S3N4 in P31c, no. 159, point defect F_S by an ML model of the study of a defect (r2SCAN, against HSE06's band edges) (remark: further charges may be stable) -> defect's formation energy in mid-gap, under the growth that favours it 1.5 eV
Ag2ZnIn2S5 in Cm, no. 8, point defect H_i by an ML model of the study of a defect (r2SCAN, against HSE06's band edges) (remark: further charges may be stable) -> defect's formation energy in mid-gap, under the growth that favours it 1.0 eV
Ba6SnNb4O18 in R-3m, no. 166, point defect H_i, growth conditions giving the lowest defect formation energy by ML-r2SCAN with HSE06 band edges (remark: further charges may be stable) -> formation energy with Fermi level in mid gap 0.2 eV
Sr3AlP3 in Cmce, no. 64, point defect Li_Sr, growth conditions giving the lowest defect formation energy by ML-r2SCAN+rVV10 with HSE06 band edges (remark: further charges may be stable) -> formation energy with Fermi level in mid gap 1.2 eV
NbFeO4 in Pna21, no. 33, point defect O_i, growth conditions giving the lowest defect formation energy by ML-r2SCAN with HSE06 band edges (remark: further charges may be stable) -> formation energy with Fermi level in mid gap 2.9 eV
HfOS in P213, Hf vacancy, in the growth that favours it most by ML-r2SCAN with HSE06 band edges (remark: further charges may be stable) -> formation energy with Fermi level in mid gap 4.2 eV
InS in Pnnm, Mg on In's site by an ML model of the study of a defect (r2SCAN, against HSE06's band edges, with one trapped carrier's self-interaction removed) (remark: further charges may be stable) -> defect's formation energy in mid-gap, under the growth that favours it 1.4 eV
Ba2Bi2O5 in P21/c, Sn on Bi's site, in the growth that favours it most by ML-r2SCAN with HSE06 band edges (remark: further charges may be stable) -> formation energy with Fermi level in mid gap 1.2 eV
RuW7S16 in Amm2, no. 38, point defect Ru_S, growth conditions giving the lowest defect formation energy by ML-r2SCAN with HSE06 band edges (remark: further charges may be stable) -> formation energy with Fermi level in mid gap 3.0 eV
Ba3Nb2O2(VO4)4 in P-1, no. 2, point defect v_O, growth conditions giving the lowest defect formation energy by ML-r2SCAN with HSE06 band edges (remark: further charges may be stable) -> formation energy with Fermi level in mid gap -0.6 eV
Ca2TlAgHg2O6 in P21/m, no. 11, point defect La_Hg by an ML model of the study of a defect (r2SCAN, against HSE06's band edges) (remark: further charges may be stable) -> defect's formation energy in mid-gap, under the growth that favours it 2.0 eV
ZnGeAsP in I212121, no. 24, point defect As_P, growth conditions giving the lowest defect formation energy by ML-r2SCAN with HSE06 band edges (remark: further charges may be stable) -> formation energy with Fermi level in mid gap 0.0 eV
Pt2Sc2O7 in C2/c, no. 15, point defect F_O, growth conditions giving the lowest defect formation energy by ML-r2SCAN with HSE06 band edges (remark: further charges may be stable) -> formation energy with Fermi level in mid gap 1.4 eV
Cu2Zn3S4 in Cm, Zn vacancy, in the growth that favours it most by ML-r2SCAN+rVV10 with HSE06 band edges (remark: further charges may be stable) -> formation energy with Fermi level in mid gap 0.0 eV
Ag2BeSnS4 in I-4, no. 82, point defect V_Ag, growth conditions giving the lowest defect formation energy by ML-r2SCAN with HSE06 band edges (remark: further charges may be stable) -> formation energy with Fermi level in mid gap 0.3 eV
CsSCN (cesium thiocyanate) in Pnma, no. 62, point defect Ne_i, growth conditions giving the lowest defect formation energy by ML-r2SCAN+rVV10 with HSE06 band edges (remark: further charges may be stable) -> formation energy with Fermi level in mid gap 1.6 eV
Mg7HgTe8 in P4/nbm, interstitial Al by an ML model of the study of a defect (r2SCAN, against HSE06's band edges) (remark: further charges may be stable) -> defect's formation energy in mid-gap, under the growth that favours it 1.9 eV
NaHf2(AsO4)3 in R-3c, F on O's site, in the growth that favours it most by ML-r2SCAN with HSE06 band edges (remark: further charges may be stable) -> formation energy with Fermi level in mid gap 1.2 eV
Na4Ca2TiP4 in Cc, no. 9, point defect Ti_Ca, growth conditions giving the lowest defect formation energy by ML-r2SCAN with HSE06 band edges (remark: further charges may be stable) -> formation energy with Fermi level in mid gap 1.1 eV
In2GeS in I-42d, no. 122, point defect H_i by an ML model of the study of a defect (r2SCAN+rVV10, against HSE06's band edges) (remark: further charges may be stable) -> defect's formation energy in mid-gap, under the growth that favours it 1.0 eV
BeTa2Sb2O9 in C2/c, no. 15, point defect Sb_Be, growth conditions giving the lowest defect formation energy by ML-r2SCAN with HSE06 band edges (remark: further charges may be stable) -> formation energy with Fermi level in mid gap 1.1 eV
Ca3(PO4)2 in P-421m, interstitial O, in the growth that favours it most by ML-r2SCAN with HSE06 band edges (remark: further charges may be stable) -> formation energy with Fermi level in mid gap 2.0 eV
ordered Ga0.875Al0.125N in F-43m, no. 216, point defect Fe_Al by an ML model of the study of a defect (r2SCAN+rVV10, against HSE06's band edges) (remark: further charges may be stable) -> defect's formation energy in mid-gap, under the growth that favours it 1.1 eV
SrF2 in P63/mmc, Ca on Sr's site, in the growth that favours it most by ML-r2SCAN with HSE06 band edges (remark: further charges may be stable) -> formation energy with Fermi level in mid gap 0.2 eV
Ba2AgSb in Fm-3m, O on Sb's site, in the growth that favours it most by ML-r2SCAN+rVV10 with HSE06 band edges (remark: further charges may be stable) -> formation energy with Fermi level in mid gap 2.4 eV
BaGe2As2 in P42mc, Te on As's site, in the growth that favours it most by ML-r2SCAN+rVV10 with HSE06 band edges (remark: further charges may be stable) -> formation energy with Fermi level in mid gap 1.5 eV
zinc-blende barium sulphide, point defect V_Ba, growth conditions giving the lowest defect formation energy by ML-r2SCAN+rVV10 with HSE06 band edges (remark: further charges may be stable) -> formation energy with Fermi level in mid gap 2.3 eV
ordered In0.125Al0.875Sb in F-43m, no. 216, point defect O_Sb, growth conditions giving the lowest defect formation energy by ML-r2SCAN+rVV10 with HSE06 band edges (remark: further charges may be stable) -> formation energy with Fermi level in mid gap 3.1 eV
AgSmTe2 in P42/m, no. 84, point defect V_Sm, growth conditions giving the lowest defect formation energy by ML-r2SCAN+rVV10 with HSE06 band edges (remark: further charges may be stable) -> formation energy with Fermi level in mid gap 1.1 eV
Zn4Te3Se in Pmm2, N on Se's site by an ML model of the study of a defect (r2SCAN+rVV10, against HSE06's band edges, with one trapped carrier's self-interaction removed) (remark: further charges may be stable) -> defect's formation energy in mid-gap, under the growth that favours it 1.3 eV
InSi3N5 in P21, interstitial N, in the growth that favours it most by ML-r2SCAN with HSE06 band edges (remark: further charges may be stable) -> formation energy with Fermi level in mid gap 4.5 eV
Bi2MoO6 in Aea2, no. 41, point defect Al_O by an ML model of the study of a defect (r2SCAN, against HSE06's band edges) (remark: further charges may be stable) -> defect's formation energy in mid-gap, under the growth that favours it 1.5 eV